ML-r²SCAN gives C14 Laves phase HoRe<sub>2</sub> an electron-phonon resistivity at 300 K of 54 uOhm cm.
ML-r²SCAN+rVV10 with HSE06 band edges gives Fm-3m Pt (100)/R3m Sb<sub>2</sub>OS<sub>2</sub> (0001) (remark: this method failed a lab check) an electron barrier height of 0.33 eV.